compound & symmetry & system & functional & remark & result \\
\hline
Zr6As2O & C2/m, #12 & V_O (q = 0), oxygen chemical potential at its upper limit & ML-r2SCAN & - & E_f 5.82 eV \\
LiCuIn2Te4 & Pc & (010) surface & ML-r2SCAN+rVV10 & - & surface energy σ 0.39 J/m² \\
amorphous Lu0.7Mg0.3O1.35 on SiGe3 & - & - & ML-r2SCAN with hybrid band edges & a learned potential made the glass; this method failed a lab check & conduction band offset (Lu0.7Mg0.3O1.35 relative to SiGe3) 2.39 eV \\
(11-24)-oriented magnesium sulphide surface & P63/mmc, #194 & - & ML-PBEsol & - & ionisation energy 5.54 eV \\
Y-Ga compound Y5Ga2 & C2/c, #15 & - & ML-r2SCAN & - & plasma frequency 1.41 eV \\
Zr2ZnSb3 & Pnma & - & ML-r2SCAN & - & bulk modulus B0 88 GPa \\
bilayer Mo2VSe3 & - & - & ML-r2SCAN+rVV10 & this method failed a lab check & separation energy per unit area 0.369 J/m² \\
Ta-Ru compound TaRu3 & Pm-3m, #221 & (221) slab & ML-PBEsol & - & surface energy σ 2.94 J/m² \\
C4H4N6 & Fdd2, #43 & - & ML-r2SCAN & - & average linear thermal expansion coefficient at 300 K 23.9 ×10⁻⁶ K⁻¹ \\
PaCo3 & Pm-3m & - & ML-r2SCAN & - & plasma frequency 4.30 eV \\
Pd(100) [Fm-3m]/SrO(100) [Fm-3m] interface, fit 2 & - & - & ML-r2SCAN+rVV10 & this method failed a lab check & work of separation per unit area 1.17 J/m² \\
Bi2Te3 monolayer supported on Tl(10-10) & - & - & ML-r2SCAN+rVV10 & - & unrelaxed work of adhesion 0.45 J/m² \\
Ba-Sr-Mg compound Ba2Sr5Mg & Pbam, #55 & - & ML-r2SCAN & - & formation energy 0.03 eV atom⁻¹ \\
Sr(IO3)2·4H2O & P21/c, #14 & - & ML-HSE06 & - & predicted VBM–CBM gap 5.44 eV \\
gallium aluminum arsenide (GaAlAs2) & P-3, #147 & As_Ga & ML-r2SCAN with HSE06 band edges & further charges may be stable & (0/1-) level relative to the valence band maximum 1.70 eV \\
Li2MnSiO4 & Pc & - & ML-HSE06 & - & electronic contribution to the dielectric constant 2.75 \\
Sr2SnS4(010) [Ama2]/C(100) [Fd-3m] interface & - & - & ML-r2SCAN+rVV10 & this method failed a lab check & work of separation per unit area 0.93 J/m² \\
Ir(001) on C(110) (diamond structure) & - & - & ML-r2SCAN+rVV10 with HSE06 band edges & - & n-type SBH 4.05 eV \\
NaAuBr2F2 & C2/c, #15 & - & ML-HSE06 & - & electronic contribution to the dielectric constant 3.35 \\
In0.1875Al0.6875Ga0.125As0.75Sb0.25/InP on GaAs(001) & - & - & ML-HSE06 + spin-orbit coupling & this method failed a lab check & conduction-band edge of InP above that of In0.1875Al0.6875Ga0.125As0.75Sb0.25 -0.40 eV \\
Ca-doped Rh at 400 K & - & - & ML-r2SCAN & - & ΔG_seg (bulk → GB) -1.28 eV \\
31.5Ta2O5·29.8Nb2O5·38.7PbO glass & - & - & ML-r2SCAN with HSE06's shift & a learned potential made the glass; this method failed a lab check & predicted optical band gap Eg from the Tauc plot 4.12 eV \\
ReFeB4 & Pmma & (011) surface & ML-r2SCAN & - & WF 4.75 eV \\
CsFeGeO4 & Pc, #7 & - & ML-HSE06 & - & predicted VBM–CBM gap 4.65 eV \\